Machine-learning estimates for known or invented materials (not first-principles results).

Task: estimate the ML-r²SCAN+rVV10 result for Co(0001) on C-ended MoC(0001) (tungsten carbide structure) (remark: this method failed a lab check).
Answer: work of separation 5.95 J/m²

Q: What does ML-r2SCAN meta-GGA give for Nd9Ta2Si7Cl2O35 (R3)?
A: The mean linear thermal expansion at 300 K is 6.2 ppm/K.

Task: estimate the ML-r²SCAN+rVV10 result for amorphous Zn₀.₁₄Si₀.₂₁Se₀.₄₅S₀.₂ (remark: a learned potential made the glass).
Answer: formation energy -0.49 eV/atom

Q: What does ML-r²SCAN+rVV10 with HSE06 band edges give for the Ti(0001)/β-YF3-structured YF₃(111) interface?
A: The electron barrier is 3.09 eV.

Q: What does ML-r2SCAN meta-GGA give for NbFeCoZn (211) (F4̄3m, No. 216)?
A: The work function is 4.08 eV.

Q: What does ML-HSE06 hybrid DFT give for Mg2NiPdC4N6 (C2)?
A: The electronic permittivity is 4.00.

Task: estimate the ML-r2SCAN meta-GGA result for Rb₂Bi₂B₂O₇ (P3̄m1, No. 164).
Answer: mean electron mass 0.69 m_e

Q: What does ML-r²SCAN+rVV10 with HSE06 band edges give for P6₃/mmc Na₃As(101̄1) with an Im3̄m V(100) overlayer (remark: this method failed a lab check)?
A: The electron barrier is -0.45 eV.

Task: estimate the ML-HSE06 + spin-orbit coupling result for the Ga₀.₃₁₂₅In₀.₆₈₇₅As–In₀.₁₂₅Ga₀.₈₇₅As₀.₃₇₅Sb₀.₆₂₅ heterointerface (substrate: InP(001)) (remark: this method failed a lab check).
Answer: electron barrier from the first layer into the second 0.58 eV

Task: estimate the ML-r2SCAN meta-GGA result for Mg25Ga2Cu2Ag2S32O16 (C2/m).
Answer: energy of formation -1.71 eV/atom

Q: What does ML-r2SCAN meta-GGA give for lanthanum sesquioxide (C2/m, No. 12)?
A: The predicted band gap is 4.07 eV.

Task: estimate the ML-r2SCAN meta-GGA result for vanadium in aluminum at 700 K.
Answer: free energy of segregation to grain boundaries -0.22 eV

Task: estimate the ML-r2SCAN meta-GGA result for Ge2SiF8 (P-1).
Answer: static permittivity 11.7

Q: What does ML-r2SCAN meta-GGA give for largely disordered Tc₃Sr in contact with Al₂O₃, interfacial oxygen 7 nm⁻² (remark: a learned potential made the glass)?
A: The unrelaxed work of separation is 2.65 J/m².

Q: What does ML-r²SCAN+rVV10 with HSE06 band edges give for I4/mmm Sr₂TiO₄(001) with a R3̄m PdCoO₂(011̄5) overlayer (remark: this method failed a lab check)?
A: The electron barrier is 1.05 eV.

Task: estimate the ML-r2SCAN meta-GGA result for Hf4Sc5Ta3Ti18N28 (R3m).
Answer: shear modulus 184 GPa

Q: What does ML-r²SCAN+rVV10 give for amorphous Si84P16 oxynitride with 29% N (remark: a learned potential made the glass)?
A: The density is 2.52 g/cm³.

Q: What does ML-r²SCAN+rVV10 with HSE06 band edges give for Fm-3m TaN(100) on P-421m AgYTe2(001) (remark: this method failed a lab check)?
A: The electron barrier is 0.31 eV.

Task: estimate the ML-HSE06 hybrid DFT result for Ra₃SiO (Pnma, No. 62).
Answer: predicted band gap 0.53 eV

Task: estimate the ML-r2SCAN meta-GGA result for Zr₆CoBi₂ (P6̄2m, No. 189).
Answer: shear modulus 61 GPa

Q: What does an ML model of a learned potential give for amorphous La₀.₆₇Si₀.₃₃O₁.₆₆₅?
A: The density is 5.23 g/cm³.

Task: estimate the ML-HSE06 + spin-orbit coupling result for the Ga₀.₆₂₅In₀.₃₇₅P–In₀.₁₂₅Ga₀.₈₇₅As₀.₁₂₅Sb₀.₈₇₅ heterointerface (substrate: GaAs(001)) (remark: this method failed a lab check).
Answer: hole barrier from the first layer into the second -1.48 eV

Task: estimate the ML-r2SCAN meta-GGA result for LaZn₂P₄ (I4/mmm, No. 139).
Answer: plasma frequency 4.44 eV

Q: What does an ML model of a dielectric-dependent hybrid + spin-orbit coupling give for the NaSbO₃–SrGeO₃ heterointerface (substrate: SrTiO₃(001)) (remark: this method failed a lab check)?
A: The electron barrier from the first layer into the second is -0.30 eV.

Q: What does ML-r²SCAN+rVV10 give for Fd-3m Gd2Ti2O7(110) on P4mm BaTiO3(100) (remark: this method failed a lab check)?
A: The work of separation is 1.53 J/m².

Q: What does ML-r²SCAN+U give for Mg₂Mn₃O₈ (P6₃mc, No. 186) (absolute temperature 300 K)?
A: The isotopically pure lattice thermal conductivity is 19.7 W/(m K).

Q: What does ML-r2SCAN meta-GGA give for amorphous P67As33 oxide (remark: a learned potential made the glass)?
A: The static dielectric constant is 6.67.

Task: estimate the ML-r2SCAN meta-GGA result for MnPt6Cu (Fm-3m).
Answer: shear modulus 85 GPa

Q: What does ML-r²SCAN+rVV10 give for the Os(0001)/rhombohedral perovskite-structured LaAlO₃(101̄4) interface (remark: this method failed a lab check)?
A: The work of separation is 1.43 J/m².

Q: What does ML-r2SCAN meta-GGA give for CrP₂N (Pmma, No. 51)?
A: The predicted band gap is 0.00 eV.

Q: What does ML-DFT (PBEsol) give for HfSiN (P4/nmm, No. 129)?
A: The energy of formation is -1.20 eV/atom.

Task: estimate the ML-r²SCAN+rVV10 result for Rb₂LaNpSe₄ (P2/m, No. 10) (remark: without LO-TO splitting).
Answer: top optical phonon 174 cm-1